# Values estimated by a neural network for real and hypothetical materials (not simulated directly)

| crystal | symmetry | case | functional | remark | formation energy with Fermi level at valence band top (charge -1) [eV] |
|---|---|---|---|---|---|
| Ga5C3N | P6_3mc, hexagonal | C_{N} defect, in the growth that favours it most | ML-r²SCAN with HSE06 band edges | further charges may be stable | 1.19 |